Machine-learning estimates, not calculations

Calculations on the Si_Al–Zn_Al center in wurtzite AlN (P63mc, hexagonal) with ML-HSE06 (remark: shallow levels aren't counted) yield a transition level above valence band (+1/0) of 0.41 eV. With surrogate HSE06, we obtain for the Na_B–V_B center in c-BN (remark: shallow levels aren't counted) a transition level above valence band (-1/-2) of 2.47 eV. Calculations on the Ag_C–N_C center in 3C-SiC (F-43m, cubic) with surrogate HSE06 (remark: shallow levels aren't counted) yield a transition level above valence band (0/-1) of 1.44 eV. With ML-predicted HSE06, we obtain for the Fe_Zr–Sc_Zr center in monoclinic ZrO2 (remark: shallow levels aren't counted) a transition level above valence band (-2/-3) of 3.55 eV. Calculations on S on N's site next to interstitial Be in wurtzite GaN (P63mc) with ML-HSE06 (remark: shallow levels aren't counted) yield a transition level above valence band (+3/+1) of 2.82 eV. With ML-estimated HSE06, we obtain for the O_Ga–O_i center in β-Ga2O3 (C2/m, monoclinic) (remark: shallow levels aren't counted) a transition level above valence band (+1/0) of 2.09 eV. With ML-HSE06, we obtain for the W_Hf–Cu_i center in monoclinic HfO2 (remark: shallow levels aren't counted) a transition level above valence band (+2/+1) of 3.24 eV. With estimated HSE06, we obtain for the Be_Mg–Ti_Mg center in rock-salt MgO (remark: shallow levels aren't counted) a transition level above valence band (+1/0) of 4.8 eV. Calculations on a vacancy of W next to interstitial Se in 2H-WSe2 (P63/mmc) with surrogate HSE06 (remark: shallow levels aren't counted) yield a transition level above valence band (0/-1) of 0.52 eV. With estimated HSE06, we obtain for the Co_i–Co_i center in diamond cubic Si (remark: shallow levels aren't counted) a transition level above valence band (+2/+1) of 0.64 eV. With surrogate HSE06, we obtain for the La_Al–Cu_i center in alpha-Al2O3 (remark: shallow levels aren't counted) a transition level above valence band (+3/+2) of 0.93 eV. With estimated HSE06, we obtain for the W_Sc–Zn_Sc center in C-type Sc2O3 (remark: shallow levels aren't counted) a transition level above valence band (+2/+1) of 2.68 eV.